Approximate values from a learned model (not first-principles results).

When hexagonal TiNi9IrPt (P6_3/mmc) is calculated with ML-DFT (r2SCAN), the unscreened Drude plasma energy is 3.63 eV.

We ran ML-DFT (r2SCAN) on tetragonal BaNiRh (P4/nmm) and found that its unscreened Drude plasma energy is 2.73 eV.

When tetragonal Hf2Pd2Pt4As (I4/mmm) is calculated with ML-DFT (r2SCAN), the unscreened Drude plasma energy is 3.13 eV.

When cubic La4Ni7Ge6 (Im-3m) is calculated with ML-DFT (r2SCAN), the unscreened Drude plasma energy is 2.89 eV.

When tetragonal Rh3PdGa4 (I4/mmm) is calculated with ML-DFT (r2SCAN), the unscreened Drude plasma energy is 5.15 eV.

When tetragonal Rh4In (I4/m) is calculated with ML-DFT (r2SCAN), the unscreened Drude plasma energy is 3.57 eV.

When orthorhombic Ca5Zn2Ge2 (Cmce) is calculated with ML-DFT (r2SCAN), the unscreened Drude plasma energy is 2.17 eV.

When orthorhombic CrMn6Zn5 (Cmmm) is calculated with ML-DFT (r2SCAN), the unscreened Drude plasma energy is 3.41 eV.

We ran ML-DFT (r2SCAN) on tetragonal Ba2IrAuSi (P4/nmm) and found that its unscreened Drude plasma energy is 2.66 eV.

When monoclinic Y3Ni2Ge4 (C2/m) is calculated with ML-DFT (r2SCAN), the unscreened Drude plasma energy is 3.01 eV.

When Bi2ScZrO (P4/mmm) is calculated with ML-DFT (r2SCAN), the unscreened Drude plasma energy is 3.86 eV.

When orthorhombic Mg2NiIrAl2 (Ibam) is calculated with ML-DFT (r2SCAN), the unscreened Drude plasma energy is 4.11 eV.

When monoclinic Mg6AgIn2 (C2/m) is calculated with ML-DFT (r2SCAN), the unscreened Drude plasma energy is 6.73 eV.

We ran ML-DFT (r2SCAN) on tetragonal MgIr4Si3 (P4/mmm) and found that its unscreened Drude plasma energy is 5.87 eV.

We ran ML-DFT (r2SCAN) on tetragonal Sc2HfPt4Ga3 (P-4m2) and found that its unscreened Drude plasma energy is 2.93 eV.

When orthorhombic YPt2Ge (Pnma) is calculated with ML-DFT (r2SCAN), the unscreened Drude plasma energy is 2.76 eV.

When orthorhombic LaZn2AlSi (Imm2) is calculated with ML-DFT (r2SCAN), the unscreened Drude plasma energy is 3.24 eV.

We ran ML-DFT (r2SCAN) on cubic TiCoMoAl (F-43m) and found that its unscreened Drude plasma energy is 3.02 eV.

When SrScZn7Cu2 (Amm2) is calculated with ML-DFT (r2SCAN), the unscreened Drude plasma energy is 4.57 eV.

When SrCe2Mn4Ga2 (Pm) is calculated with ML-DFT (r2SCAN), the unscreened Drude plasma energy is 1.43 eV.

We ran ML-DFT (r2SCAN) on orthorhombic SrPt2Si (Pmmn) and found that its unscreened Drude plasma energy is 4.37 eV.

When tetragonal LaScAl2 (P4/mmm) is calculated with ML-DFT (r2SCAN), the unscreened Drude plasma energy is 3.66 eV.

When tetragonal La3SnCo2 (P4/mmm) is calculated with ML-DFT (r2SCAN), the unscreened Drude plasma energy is 3.47 eV.

We ran ML-DFT (r2SCAN) on orthorhombic Pd5AgSi2 (Immm) and found that its unscreened Drude plasma energy is 4.85 eV.

We ran ML-DFT (r2SCAN) on tetragonal LuZr4Sn3Au (I-4m2) and found that its unscreened Drude plasma energy is 2.55 eV.

We ran ML-r2SCAN+rVV10 on Ba3Si2Bi2 (Amm2) and found that its unscreened Drude plasma energy is 2.17 eV.

We ran ML-DFT (r2SCAN) on Y3Au2Ge4 (C2/m) and found that its unscreened Drude plasma energy is 3.27 eV.

When tetragonal Dy2MgGe2 (P4/mbm) is calculated with ML-DFT (r2SCAN), the unscreened Drude plasma energy is 2.73 eV.

We ran ML-DFT (r2SCAN) on orthorhombic Zr5Ta4Zn3Ru4 (Pnma) and found that its unscreened Drude plasma energy is 2.05 eV.

We ran ML-DFT (r2SCAN) on KLi2Ni2Pd (R-3) and found that its unscreened Drude plasma energy is 2.94 eV.

We ran ML-DFT (r2SCAN) on orthorhombic Ti6WRh5 (Cmmm) and found that its unscreened Drude plasma energy is 4.23 eV.

When monoclinic hexavanadium tridecaoxide (C2/m) is calculated with ML-r2SCAN+U, the unscreened Drude plasma energy is 1.55 eV.